These calculated values have been blurred a little, so none is exact.

Using approximate hybrid DFT (HSE06), we find that the 3D migration barrier for Cr$_\text{i}$ migration in ordered zinc blende SiGe (F-43m, q = +1, unpaired electrons: 5) is 0.5 eV.
Question: For Ta migration by the interstitial mechanism in Y2O3 (Ia-3, bixbyite, charge +2, unpaired electrons: 3) (remark: If the spin changes on the way, to 1 unpaired electrons, the barrier in r2SCAN could be as low as 2.12 eV; If the spin changes on the way, to 1 unpaired electrons, the barrier in HSE06 could be as low as 2.26 eV), what is the 3D migration barrier in approximate hybrid DFT (HSE06)? Answer: 2.4 eV.
The approximate hybrid DFT (HSE06) prediction for the 3D migration barrier of Au$_\text{i}$ migration in zinc blende ZnS (F-43m, q = +1) is 1.2 eV.
In the approximate DFT (r2SCAN) description of ruthenium-vacancy-assisted migration of ruthenium-site molybdenum in Ru (ruthenium), the 3D migration barrier is about 2.36 eV.
Going by approximate hybrid DFT (HSE06), the 3D migration barrier for Cu$_\text{i}$ migration in Si (silicon) (q = 0, unpaired electrons: 1) (remark: At the lowest form or the saddle a carrier is only weakly bound, and spreads over much of the supercell) should be 0.26 eV.
Applied to Sb$_\text{i}$ migration in ZnO (zinc oxide) (q = +3) (remark: In r2SCAN a form with the displaced host atom further from the guest, or the host further rearranged, lies up to 0.3 eV below the lowest compact form), approximate DFT (r2SCAN) gives the E$_{m}$ in the (0 0 1) plane as about 0.83 eV.
We consider Co$_\text{i}$ migration in polar orthorhombic hafnium oxide (Pca2$_{1}$, q = +3) (remark: At the highest saddle the closed shell isn't the lowest electronic state; If the spin changes on the way, to 4 unpaired electrons, the barrier in r2SCAN could be as low as 2.86 eV; If the spin changes on the way, to 4 unpaired electrons, the barrier in HSE06 could be as low as 2.84 eV; If the spin changes on the way, to 2 unpaired electrons, the barrier in r2SCAN in the smaller cell could be as low as 3.11 eV), for which the approximate DFT (r2SCAN) E$_{mig}$ along [0 0 1] is about 2.9 eV.
The approximate hybrid DFT (HSE06) data give the E$_{mig}$ along [0 1 0] for In migration by the interstitial mechanism in Al2O3 (C2/m, θ-phase, charge +3) (remark: The r2SCAN search in the smaller supercell gave a path whose top lies 0.5 eV above this path's highest saddle in that same cell; In r2SCAN a form with the displaced host atom further from the guest, or the host further rearranged, lies up to 0.5 eV below the lowest compact form; The r2SCAN search in 100 sites also met a path whose top is at only about 0.8 eV) as about 0.68 eV.
What does approximate hybrid DFT (HSE06) give for the E$_{mig}$ along [0 0 1] of interstitial vanadium diffusion in rutile tin dioxide (P4$_{2}$/mnm, q = +3, unpaired electrons: 2)? about 0.8 eV.
The approximate DFT (r2SCAN) value of the 3D migration barrier for S migration by the interstitial mechanism in Y2O3 (Ia-3, bixbyite, charge -2) (remark: In r2SCAN a form with the displaced host atom further from the guest, or the host further rearranged, lies up to 1.1 eV below the lowest compact form) is about 1.7 eV.
Our approximate hybrid DFT (HSE06) estimate of the 3D migration barrier for Cr migration by the interstitial mechanism in Cu2O (Pn-3m, cuprite, charge +1, unpaired electrons: 5) (remark: The search reached its limit of time before it had tried every likely hop, so a lower path is likelier than usual; In HSE06, in the smaller cell, the end of a hop relaxed to below the form that HSE06's barrier counts from, so that barrier may be too low by about 0.2 eV) is about 0.31 eV.
For Au$_\text{i}$ migration in diamond-cubic carbon (Fd-3m, q = +1), approximate hybrid DFT (HSE06) gives the 3D migration barrier as 4.85 eV.
Here the E$_{m}$ in the (0 0 1) plane for silicon-vacancy-assisted migration of silicon-site sulfur in 4H-silicon carbide (P6$_{3}$mc, q = -2) is given by approximate DFT (r2SCAN) as 4.4 eV.
For Na$_\text{i}$ migration in α-quartz germanium dioxide (P3$_{1}$21, q = +1) (remark: 1 of the search's elastic bands or relaxations gave no result, which could hide a lower path), the E$_{mig}$ along [0 0 1] expected from approximate DFT (r2SCAN) is about 0.1 eV.
The approximate hybrid DFT (HSE06) prediction for the E$_{mig}$ along [0 0 1] of Li$_\text{i}$ migration in rutile tin dioxide (P4$_{2}$/mnm, q = +1) is 0.31 eV.
As for Mg$_\text{i}$ migration in ordered zinc blende InGaAs$_{2}$ (P-4m2, q = +2), the E$_{m}$ in the (0 0 1) plane with approximate DFT (r2SCAN) comes out at about 0.68 eV.
Modelling In migration by the vacancy mechanism in Cu (Fm-3m, fcc, on Cu's site, paired with a vacancy of Cu) with approximate DFT (r2SCAN), one finds that the 3D migration barrier is 0.90 eV.
Note that the approximate DFT (r2SCAN) E$_{mig}$ along [0 0 1] for Sn$_\text{i}$ migration in polar orthorhombic hafnium oxide (Pca2$_{1}$, q = +4) (remark: r2SCAN's barrier changed by +0.41 eV from the smaller supercell to the larger, so it may not be converged in the cell's size) is about 2.28 eV.
